Surrogate-model predictions

Formula & Symmetry & Case & Method & Result \\
\hline
silicon & - & Sb_Si-Se_Si pair & ML-predicted HSE06 & pair binding energy (Sb_Si(+1) + Se_Si(0) → Sb_Si–Se_Si(+1)) 0.65 eV \\
wurtzite GaN & - & C on N's site next to La on Ga's site & ML-predicted HSE06 & charge-conserving binding energy for C_N(0) + La_Ga(0) → C_N–La_Ga(0) 0.41 eV \\
theta-Al2O3 & - & Mg at a site normally held by Al paired with the Cu_i defect at nearest-neighbour distance & surrogate HSE06 & binding energy of the neutral pair 6.53 eV \\
polar orthorhombic HfO2 & - & Ag-on-Hf substitution and C at a site normally held by Hf on neighbouring sites & ML-predicted HSE06 & charge-conserving binding energy for Ag_Hf(-3) + C_Hf(-5) → Ag_Hf–C_Hf(-8) -1.13 eV \\
wurtzite AlN & P63mc & P on the Al sublattice with substitutional Ge on the Al site as its nearest neighbour & surrogate HSE06 & energy gain upon Ge_Al(-1) + P_Al(-2) → Ge_Al–P_Al(-3) 0.51 eV \\
4H-SiC & - & Mg_Si-S_C complex & estimated HSE06 & binding energy at E_F = mid-gap 2.67 eV \\
monoclinic ZrO2 & - & F_O-Mn_i pair & ML-predicted HSE06 & binding energy (positive if they attract) (F_O(+1) + Mn_i(+1) → F_O–Mn_i(+2)) -0.13 eV \\